Neural-network predictions for possibly hypothetical materials (not calculations)

At the ML model of a dielectric-dependent hybrid with spin–orbit coupling level, the β-Al0.5In0.25Ga1.25O3/β-(Al0.625Ga0.375)2O3 interface, strained to β-Ga2O3 (001) (remark: this method failed a lab check) shows a CBO (β-Al1.25Ga0.75O3 − β-Al0.5In0.25Ga1.25O3) of 0.90 eV.
At the ML model of a dielectric-dependent hybrid with spin–orbit coupling level, the AgNbO3/KTa0.25Nb0.75O3 interface, strained to Ba0.5Sr0.5HfO3 (001) (remark: this method failed a lab check) shows a CBO (KTa0.25Nb0.75O3 − AgNbO3) of 0.09 eV.
At the ML model of a dielectric-dependent hybrid with spin–orbit coupling level, the β-(Al0.375Ga0.625)2O3/β-Al0.75In0.25GaO3 interface, strained to β-Al1.25Ga0.75O3 (001) (remark: this method failed a lab check) shows a CBO (β-Al0.75In0.25GaO3 − β-Al0.75Ga1.25O3) of -0.30 eV.
At the ML model of a dielectric-dependent hybrid with spin–orbit coupling level, the KNbO3/PbHfO3 interface, strained to Sr0.5Ca0.5HfO3 (001) (remark: this method failed a lab check) shows a CBO (PbHfO3 − KNbO3) of 1.11 eV.
According to an ML model of a dielectric-dependent hybrid with spin–orbit coupling, the La0.5Y0.5ScO3/PbTiO3 interface, strained to SrSnO3 (001) (remark: this method failed a lab check) has a CBO (PbTiO3 − La0.5Y0.5ScO3) of -2.77 eV.
At the ML model of a dielectric-dependent hybrid with spin–orbit coupling level, the Sr0.5Pb0.5TiO3/PbSn0.5Ti0.5O3 interface, strained to KTaO3 (001) (remark: this method failed a lab check) shows a CBO (PbSn0.5Ti0.5O3 − Sr0.5Pb0.5TiO3) of 0.42 eV.
According to an ML model of a dielectric-dependent hybrid with spin–orbit coupling, the Ba0.5Sr0.5HfO3/CaHf0.75Sn0.25O3 interface, strained to LaScO3 (001) (remark: this method failed a lab check) has a CBO (CaHf0.75Sn0.25O3 − Ba0.5Sr0.5HfO3) of 0.55 eV.
According to an ML model of a dielectric-dependent hybrid with spin–orbit coupling, LaAl0.5Lu0.5O3/Ba0.5Pb0.5ZrO3 on PbSnO3(001) (remark: this method failed a lab check) has a CBO (Ba0.5Pb0.5ZrO3 − LaAl0.5Lu0.5O3) of -1.97 eV.
At the ML model of a dielectric-dependent hybrid with spin–orbit coupling level, PbHfO3/LaAlO3 on PbHfO3(001) (remark: this method failed a lab check) shows a CBO (LaAlO3 − PbHfO3) of 0.83 eV.
According to an ML model of a dielectric-dependent hybrid with spin–orbit coupling, the K0.5Na0.5NbO3/PbHf0.5Ti0.5O3 interface, strained to La0.5Bi0.5ScO3 (001) (remark: this method failed a lab check) has a CBO (PbHf0.5Ti0.5O3 − K0.5Na0.5NbO3) of 1.03 eV.
According to an ML model of a dielectric-dependent hybrid with spin–orbit coupling, β-Al1.25In0.25Ga0.5O3/β-Al0.75Ga1.25O3 on β-InLuO3(001) (remark: this method failed a lab check) has a CBO (β-Al0.75Ga1.25O3 − β-Al1.25In0.25Ga0.5O3) of -0.07 eV.
At the ML model of a dielectric-dependent hybrid with spin–orbit coupling level, the LaAl0.25Y0.75O3/PbTiO3 interface, strained to PbTiO3 (001) (remark: this method failed a lab check) shows a CBO (PbTiO3 − LaAl0.25Y0.75O3) of -3.28 eV.
At the ML model of a dielectric-dependent hybrid with spin–orbit coupling level, the BiGaO3/BaTiO3 interface, strained to KTaO3 (001) (remark: this method failed a lab check) shows a CBO (BaTiO3 − BiGaO3) of -0.47 eV.
According to an ML model of a dielectric-dependent hybrid with spin–orbit coupling, β-Al1.25In0.5Ga0.25O3/β-Al1.25In0.25Ga0.5O3 on β-In0.25Ga1.75O3(010) (remark: this method failed a lab check) has a CBO (β-Al1.25In0.25Ga0.5O3 − β-Al1.25In0.5Ga0.25O3) of 0.29 eV.
According to an ML model of a dielectric-dependent hybrid with spin–orbit coupling, the La0.5Y0.5LuO3/SrSnO3 interface, strained to Sr0.5Pb0.5Sn0.75Ti0.25O3 (001) (remark: this method failed a lab check) has a CBO (SrSnO3 − La0.5Y0.5LuO3) of -3.35 eV.
At the ML model of a dielectric-dependent hybrid with spin–orbit coupling level, the β-Al0.5In0.25Ga1.25O3/β-(Al0.75Ga0.25)2O3 interface, strained to β-Ga2O3 (001) (remark: this method failed a lab check) shows a CBO (β-Al1.5Ga0.5O3 − β-Al0.5In0.25Ga1.25O3) of 1.07 eV.
According to an ML model of a dielectric-dependent hybrid with spin–orbit coupling, the β-(Al0.625Ga0.375)2O3/β-Ga2O3 interface, strained to β-Al0.25Ga1.75O3 (010) (remark: this method failed a lab check) has a CBO (β-Ga2O3 − β-Al1.25Ga0.75O3) of -1.31 eV.
At the ML model of a dielectric-dependent hybrid with spin–orbit coupling level, the Sr0.5Pb0.5TiO3/KNbO3 interface, strained to LaScO3 (001) (remark: this method failed a lab check) shows a CBO (KNbO3 − Sr0.5Pb0.5TiO3) of -0.51 eV.
At the ML model of a dielectric-dependent hybrid with spin–orbit coupling level, the BaZrO3/Ba0.5Pb0.5Sn0.25Ti0.75O3 interface, strained to LaGa0.25Sc0.75O3 (001) (remark: this method failed a lab check) shows a CBO (Ba0.5Pb0.5Sn0.25Ti0.75O3 − BaZrO3) of -1.47 eV.
According to an ML model of a dielectric-dependent hybrid with spin–orbit coupling, the β-Al1.25In0.5Ga0.25O3/β-(In0.125Ga0.875)2O3 interface, strained to β-Al0.5In0.25Ga1.25O3 (−201) (remark: this method failed a lab check) has a CBO (β-In0.25Ga1.75O3 − β-Al1.25In0.5Ga0.25O3) of -0.67 eV.
According to an ML model of a dielectric-dependent hybrid with spin–orbit coupling, the LaLu0.75Y0.25O3/La0.5Bi0.5ScO3 interface, strained to LaScO3 (001) (remark: this method failed a lab check) has a CBO (La0.5Bi0.5ScO3 − LaLu0.75Y0.25O3) of -2.35 eV.
According to an ML model of a dielectric-dependent hybrid with spin–orbit coupling, the β-AlGaO3/β-(Al0.75Ga0.25)2O3 interface, strained to β-Al0.5Ga1.5O3 (010) (remark: this method failed a lab check) has a CBO (β-Al1.5Ga0.5O3 − β-AlGaO3) of 0.39 eV.
At the ML model of a dielectric-dependent hybrid with spin–orbit coupling level, the β-Al1.5In0.25Ga0.25O3/β-Al1.25In0.5Ga0.25O3 interface, strained to β-Ga2O3 (010) (remark: this method failed a lab check) shows a CBO (β-Al1.25In0.5Ga0.25O3 − β-Al1.5In0.25Ga0.25O3) of -0.57 eV.
According to an ML model of a dielectric-dependent hybrid with spin–orbit coupling, the β-(Al0.375Ga0.625)2O3/β-(Al0.75In0.25)2O3 interface, strained to β-Al1.5Ga0.5O3 (001) (remark: this method failed a lab check) has a CBO (β-Al1.5In0.5O3 − β-Al0.75Ga1.25O3) of 0.02 eV.
According to an ML model of a dielectric-dependent hybrid with spin–orbit coupling, the β-Al1.25In0.25Ga0.5O3/β-Al1.5In0.25Ga0.25O3 interface, strained to β-In0.25Ga1.75O3 (010) (remark: this method failed a lab check) has a CBO (β-Al1.5In0.25Ga0.25O3 − β-Al1.25In0.25Ga0.5O3) of 0.22 eV.
According to an ML model of a dielectric-dependent hybrid with spin–orbit coupling, the β-(Sc0.75Ga0.25)2O3/β-Ga2O3 interface, strained to β-Ga2O3 (001) (remark: this method failed a lab check) has a CBO (β-Ga2O3 − β-Sc1.5Ga0.5O3) of -1.58 eV.
According to an ML model of a dielectric-dependent hybrid with spin–orbit coupling, β-Al0.75In0.5Ga0.75O3/β-AlScO3 on β-Ga2O3(010) (remark: this method failed a lab check) has a CBO (β-AlScO3 − β-Al0.75In0.5Ga0.75O3) of 1.92 eV.
At the ML model of a dielectric-dependent hybrid with spin–orbit coupling level, the β-(Al0.375Ga0.625)2O3/β-(Al0.75Ga0.25)2O3 interface, strained to β-Al0.25Ga1.75O3 (010) (remark: this method failed a lab check) shows a CBO (β-Al1.5Ga0.5O3 − β-Al0.75Ga1.25O3) of 0.71 eV.
According to an ML model of a dielectric-dependent hybrid with spin–orbit coupling, the CaHfO3/PbTi0.5Ge0.5O3 interface, strained to SrTiO3 (001) (remark: this method failed a lab check) has a CBO (PbTi0.5Ge0.5O3 − CaHfO3) of -2.24 eV.
According to an ML model of a dielectric-dependent hybrid with spin–orbit coupling, the β-(Al0.25Ga0.75)2O3/β-ScIn0.25Y0.75O3 interface, strained to β-Al1.5Ga0.5O3 (010) (remark: this method failed a lab check) has a CBO (β-ScIn0.25Y0.75O3 − β-Al0.5Ga1.5O3) of 1.22 eV.
At the ML model of a dielectric-dependent hybrid with spin–orbit coupling level, the Ba0.5Sr0.5ZrO3/Ba0.5Sr0.5Hf0.25Ti0.75O3 interface, strained to SrTiO3 (001) (remark: this method failed a lab check) shows a CBO (Ba0.5Sr0.5Hf0.25Ti0.75O3 − Ba0.5Sr0.5ZrO3) of -1.48 eV.
According to an ML model of a dielectric-dependent hybrid with spin–orbit coupling, the BaHf0.5Ge0.5O3/KNbO3 interface, strained to K0.5Ag0.5NbO3 (001) (remark: this method failed a lab check) has a CBO (KNbO3 − BaHf0.5Ge0.5O3) of -3.36 eV.